Rough figures, taken from calculations and perturbed at random.

Checked the approximate r2SCAN meta-GGA top of the highest hop in which the guest moves for V_{Zn}-mediated Be_{Zn} diffusion in zinc oxide (q=-2) and got 1.68 eV.
Modelling C on P's site next to Se on P's site in zinc-blende InP (F-43m) with approximate HSE06 hybrid DFT, one finds that the binding energy (positive if they attract) (between neutral defects) is 1.44 eV.
The migration barrier (in all three dimensions) for Ar hopping between interstitial positions in cubic scandium oxide (Ia-3, bixbyite, q=0), according to approximate r2SCAN meta-GGA, is about 2.29 eV.
Here the migration barrier (along [1 -1 0]) for N hopping between interstitial positions in monoclinic ordered Hf0.5Zr0.5O2 (Pc, ordered ferroelectric, q=+3) is given by approximate HSE06 hybrid DFT as 1.6 eV.
Approximate HSE06 hybrid DFT | Al on Zr's site next to Ga on Hf's site in HfZrO4 (Pc, an ordered alloy) | metastable transition level above valence band (-1/-2) | 0.58 eV
Turning to Sc_Al or Sc_In at the In0.5Al0.5As/InP(001) interface (at a coverage of 0.72 × 10¹⁴ atoms cm⁻²), the approximate r2SCAN meta-GGA segregation energy (from the interior of InP) amounts to about -0.06 eV.
Approximate r2SCAN with HSE06 band edges predicts the hole barrier for α-FeSi2 on Si(001), with segregated Pt (remark: this method failed its lab check) to be 0.2 eV.
Density functional theory with approximate HSE06 hybrid DFT puts the migration barrier (along [0 0 1]) for Hf migration by the vacancy mechanism in SnO2 (P42/mnm, rutile, on Sn's site, paired with a vacancy of Sn, charge -4) (remark: r2SCAN's barrier changed by -0.36 eV from the smaller supercell to the larger, so it may not be converged in the cell's size) at 3.75 eV.
Approximate r2SCAN meta-GGA puts the migration barrier (in all three dimensions) for Cl hopping between interstitial positions in aluminum arsenide (q=-1) (remark: r2SCAN's barrier changed by -0.40 eV from the smaller supercell to the larger, so it may not be converged in the cell's size) at about 1.48 eV.
Here the segregation energy from the bulk for Sn_Si at the a-Ti0.50(Si,Ge)0.50/Si0.5Ge0.5 contact (sample 13, plane 3, site 1, neighbours: 1 Ge, 3 Si) is given by approximate r2SCAN (Ansatz, on VASP's structure, force limit: 0.01, spin orbit: False) as 0.1 eV.
The approximate r2SCAN meta-GGA number for the transition level above valence band (-3/-4) of a Ga vacancy next to substitutional Cd on the Ga site (VGa–CdGa) in gallium nitride (remark: Cd_Ga–v_Ga(-4) may not be converged; Cd_Ga–v_Ga can rearrange into a lower defect) is about 2.84 eV.
